Approximate values from a learned model:

| crystal | symmetry | functional | electron effective mass [m_e] |
|---|---|---|---|
| SrHf4(PO4)6 | R-3 | ML-r²SCAN | 7.9 |
| Cs2LiFeCl6 | Fm-3m | ML-r2SCAN+U+rVV10 | 9.2 |